compound  symmetry  system  method  remark  result
Cd4Se3S  R3m  -  ML-DFT (r2SCAN)  -  maximum thickness-shear electromechanical coupling coefficient k² 2.5 %
Pt6SrAs2  P-62m  -  ML-DFT (r2SCAN)  -  magnetization M 0.000 μB per atom
Ru3Sn  C2/m  -  ML-DFT (r2SCAN)  -  D(EF) 0.67 per eV per atom
monoclinic C2 O4 V1  C2/m  -  ML-r2SCAN+U  -  stiffness coefficient c33 151 GPa
monoclinic Ca₅AuN₅ (calcium gold nitride)  C2/m  -  ML-DFT (r2SCAN)  -  valence-band separation Ev1 − Ev2 0.104 eV
tetragonal Y-Ni-Rh-Cu compound YNiRh₄Cu₂  P4/mmm  -  ML-DFT (r2SCAN)  -  inverse volume compressibility 176 GPa
triclinic La-Au-Al compound LaAu₆Al₃  P1  -  ML-DFT (r2SCAN)  -  magnetization M 0.000 μB per atom
monoclinic C₁₂H₈N₄S₄Zn  C2/c  -  ML-r2SCAN+rVV10 and r2SCAN  -  averaged LO-phonon energy ELO 30.3 meV
Ca3Ir8B6  Fmmm  -  ML-DFT (r2SCAN)  -  D(EF) 0.198 per eV per atom
Sr3Co5AgBF20  C2/m  -  ML-r2SCAN+U  -  maximum sphere-projected spin moment 2.68 Bohr magnetons
monoclinic Ge1 O4 Sr2  P2₁/c  Tb incorporated on the Sr sublattice (Tb_Sr), at the allowed chemical potentials that minimize its formation energy  ML-r2SCAN with HSE06 band edges  further charges may be stable  defect formation energy of the +1 charge state for EF at the valence band edge -3.02 eV
monoclinic Na₂Ba₃CeO₆ (sodium barium cerium oxide)  C2/m  -  ML-r2SCAN + SOC  -  conduction-band spin-splitting coefficient α 0.0000 eV Å
Pb(111)/V₂GaC(0001) junction, coincidence cell 2  -  -  ML-r2SCAN+rVV10  -  shortest interatomic distance across the interface 2.78 Å
hexagonal Y-Rh-Co compound YRh₂Co₃  P6/mmm  -  ML-DFT (r2SCAN)  -  average interband ε₂ between 800 and 2500 nm 47.4
rhombohedral BiScIn₂O₆ (bismuth scandium indium oxide)  R3  -  ML-r2SCAN shifted to the HSE06 gap  -  RI (long-wavelength limit) 2.20
cubic Ag1 B1 C4 N4  P4̄3m  -  ML-DFT (r2SCAN)  -  stiffness coefficient c12 32 GPa
CoAlZn2  Cmcm  -  ML-DFT (r2SCAN)  -  volume-normalized absorption cross section of a small nanosphere in water (400–700 nm) 10.5 μm²/μm³
RuAl(110) on GeO2(110) (rutile structure)  -  -  ML-r2SCAN+rVV10  this method failed a lab check  metal–substrate work of adhesion Wa (not exceeding 2σ_metal) 1.65 J/m^2
trigonal Ti-Ni-Ir compound Ti₂Ni₃Ir₃  P3₁  -  ML-DFT (r2SCAN)  -  characteristic Debye temperature Θ 419 K
tetragonal Zn-Ag-In-Sn compound Zn₂AgIn₃Sn₄  P4̄m2  -  ML-DFT (r2SCAN)  -  predicted Eg (with SOC) 0.00 eV
LuGeBiS4  P-3m1  -  ML-r2SCAN+rVV10 and r2SCAN  -  hole Fröhlich parameter αh 1.81
tetragonal Ti-Ag-Zn compound Ti₄AgZn₅  P4/mmm  -  ML-DFT (r2SCAN)  -  αs (opaque sample) 41.3 %
monoclinic Mg-Zn-Ga-Rh compound Mg₂Zn₉Ga₃Rh₄  C2/m  -  ML-DFT (r2SCAN)  -  inverse volume compressibility 118 GPa
hexagonal Al4 Ir6 La12 Sn3 Zn3  P6₃/mmc  -  ML-DFT (r2SCAN)  -  energy of the lowest-lying plasmon 12.6 eV